* amorphous Ge<sub>0.53</sub>Y<sub>0.25</sub>La<sub>0.22</sub>O<sub>x</sub>N<sub>y</sub> (N/(N+O) = 0.15): ML-r²SCAN (remark: a learned potential made the glass) ΔE<sub>f</sub> -2.6 eV atom⁻¹
* amorphous Se66Ta18La16 oxide: ML-r²SCAN (remark: a learned potential made the glass) ΔE<sub>f</sub> -2.1 eV atom⁻¹